# Learned estimates of DFT results for real and hypothetical materials

Compound  Symmetry  Case  Theory  Remark  Result
Ta3BiO8  Cm  -  ML-r2SCAN+U  -  unscreened plasma frequency 2.11 eV
rhombohedral La₉InGe₃S₂₁  No. 146  -  ML-r2SCAN  -  ε_inf 6.60
orthorhombic FeWO₃  No. 71  -  ML-r2SCAN  -  ΔH_f -1.70 eV per atom
KNd(SO4)2  P4/nmm  -  ML-r2SCAN  -  effective mass of a hole (m*_h) 5.9 m0
rhombohedral Fr₂NaFe₃O₂F₈  No. 166  -  ML-r2SCAN+U  -  estimated energy band gap 2.78 eV
amorphous germanium-arsenic-selenium-sulfur (18 at.% Ge, 17 at.% As, 61 at.% Se and 4 at.% S)  -  -  ML-r2SCAN+D3  a learned potential made the glass  energy of formation (E_form) -0.11 eV per atom
monolayer Bi2Se3 on ZrC(100)  -  -  ML-r2SCAN+rVV10 with HSE06 band edges  this method failed a lab check  n-type barrier height -0.85 eV
amorphous tantalum-germanium-silicon-selenium (34 at.% Ta, 36 at.% Ge, 17 at.% Si and 13 at.% Se)  -  -  ML-r2SCAN+rVV10  a learned potential made the glass  formation energy relative to the pure elements -0.17 eV per atom
tetragonal HoFeGe₅  No. 123  -  ML-r2SCAN  -  compression modulus 90 GPa
amorphous Si54Zr46 oxide  -  -  ML-r2SCAN  a learned potential made the glass  static k value 9.7
trigonal ScNb₂Mn₈In  No. 156  -  ML-r2SCAN  -  G 75 GPa
YGa₂/AlN (0001) stack  -  -  ML-r2SCAN with HSE06 band edges  this method failed a lab check  n-type barrier height 2.40 eV
SnTl7Te16F48  P2/m  -  ML-r2SCAN+rVV10  -  G 8.0 GPa
monoclinic Na₂Mg₂(Si₂O₄)₃·2H₂O  No. 14  -  ML-r2SCAN+rVV10  -  effective mass of a hole (m*_h) 11.0 m0
cubic Ge₁₀Se₃  No. 204  temperature: 300  ML-r2SCAN+rVV10  -  average LTC at 300 K excluding isotope scattering, from r2SCAN Boltzmann transport calculations 5.6 W m⁻¹ K⁻¹
monoclinic Y₂Sc₈MnAs₁₁  No. 13  -  ML-r2SCAN  -  unscreened plasma frequency 2.18 eV
hexagonal Ti₄SbAsC₂  No. 187  -  ML-r2SCAN  -  unscreened plasma frequency 3.85 eV
monoclinic Sr₅Al₆O₁₄ (100)  No. 14  -  an ML model of the study of adsorption in HSE06+D4 (starting from r2SCAN's structures)  -  ΔE_ads of F (HSE06-D4) 0.23 eV
cubic Li₂O (111)/hexagonal La (0001) interface  -  -  ML-r2SCAN+rVV10  this method failed a lab check  interface separation energy 0.71 J/m²
Pt3Sn(111) on BaO-ended BaZrO3(001) (cubic perovskite structure)  -  -  ML-r2SCAN+rVV10 with HSE06 band edges  -  n-type barrier height 2.23 eV
cubic BiIrSe  No. 198  F incorporated on the Se sublattice, at the defect's most favorable μ limit  ML-r2SCAN with HSE06 band edges  further charges may be stable  defect formation energy with E_F halfway between the VBM and CBM 2.04 eV
GaAsSb (Sb content 87.5%)/In₀.₀₆₂₅Al₀.₄₃₇₅Ga₀.₅Sb heterojunction, (001) orientation, at the in-plane lattice constant of GaSb  -  -  ML-HSE06 + spin-orbit coupling  this method failed a lab check  band offset CBM(In₀.₀₆₂₅Al₀.₄₃₇₅Ga₀.₅Sb) − CBM(GaAs₀.₁₂₅Sb₀.₈₇₅) 0.53 eV
amorphous calcium-arsenic-antimony-tellurium (36 at.% Ca, 15 at.% As, 27 at.% Sb and 22 at.% Te)  -  -  ML-r2SCAN+rVV10  a learned potential made the glass  modulus of elasticity 34.4 GPa
Pt(111) on B-ended YB2(0001) (aluminium diboride structure)  -  -  ML-r2SCAN+rVV10  this method failed a lab check  work of interfacial separation per unit area 4.88 J/m²
monoclinic In₂NpPuS₄  No. 10  -  ML-r2SCAN+rVV10  -  effective mass of a hole (m*_h) 0.74 m0
amorphous As8S67Te25  -  -  ML-r2SCAN+rVV10  a learned potential made the glass  formation energy relative to the pure elements 0.11 eV per atom
cubic Nb₃Sn (111)/orthorhombic CaSnO₃ (010)  -  -  ML-r2SCAN+rVV10 with HSE06 band edges  this method failed a lab check  n-type barrier height 0.60 eV
trigonal RbCsCaF₄  No. 157  -  ML-r2SCAN  -  m_e* 0.53 m0
amorphous Si74Zn19Hf7 oxide  -  -  ML-r2SCAN+rVV10  a learned potential made the glass  modulus of elasticity 65 GPa
monoclinic ZrTiMn₂O₆ (101̄)  No. 4  -  ML-r2SCAN  -  valence band maximum below the vacuum level 4.87 eV
Mg4ZnSi4  C2/m  (131) surface  ML-r2SCAN  -  work function φ 4.08 eV
Y4MgGaSi2  I4/mcm  Ga and Mg on each other's sites, charge: 0  ML-r2SCAN  -  antisite pair formation energy (nearby sites) 0.78 eV